Surrogate-model predictions

| crystal | theory | remark | work of separation W_sep [J/m^2] |
|---|---|---|---|
| Tl(0001) on MoN(0001) (δ-MoN structure) | surrogate r2SCAN+rVV10 | this method has passed no lab check, and failed one on pairs that react | 1.34 |
| Imm2 Cu2GeTe3(101) on Pm-3n Nb3Sn(111) | surrogate r2SCAN+rVV10 | - | 3.05 |
| P6₃/mmc Ti₃Al(0001) on a P6/mmm YB₂(10-10) substrate | surrogate r2SCAN+rVV10 | - | 5.09 |
| Fm-3m SrO(100) on a P6₃22 BaAl₂O₄(0001) substrate | surrogate r2SCAN+rVV10 | - | 1.56 |
| Fm-3m LaH₂(110) on a Fm-3m Rb₂SnCl₆(110) substrate | surrogate r2SCAN+rVV10 | this method failed a lab check: work of separation | 1.61 |
| P213 PtAl(100) on Fm-3m Au(100) | surrogate r2SCAN+rVV10 | - | 2.47 |
| P-6m2 MoC(10-10) on a P4₂/n Ag₄SiO₄(111) substrate | surrogate r2SCAN+rVV10 | this method failed a lab check: work of separation | 1.54 |
| Im-3m Ta(110) on R-3m Bi3Se4(0001) | surrogate r2SCAN+rVV10 | - | 3.32 |
| Pm-3m LuPd(100) on a Pnma Sr₃SiO(010) substrate | surrogate r2SCAN+rVV10 | this method failed a lab check: work of separation | 1.45 |
| Pbcn Mo₂C(010) on a R3m NiS(02-21) substrate | surrogate r2SCAN+rVV10 | - | 3.18 |
| CoSi₂(110) covered by TiAl(101) | surrogate r2SCAN+rVV10 | this method has passed no lab check, and failed one on pairs that react | 3.57 |
| Fm-3m Al(111) on a Fm-3m Cu(111) substrate | surrogate r2SCAN+rVV10 | - | 2.99 |
| P6/mmm ThIr₅(10-10) on a Fm-3m Cu(110) substrate | surrogate r2SCAN+rVV10 | - | 3.6 |
| Pm-3m LaPd3(111) on Fm-3m Ni(100) | surrogate r2SCAN+rVV10 | - | 3.2 |
| P4/nmm BiOI(001) on a Pm-3m TlBr(110) substrate | surrogate r2SCAN+rVV10 | - | 0.26 |
| Pn-3m Ag₂O(110) on a Fm-3m Na₂Se(110) substrate | surrogate r2SCAN+rVV10 | - | 1.03 |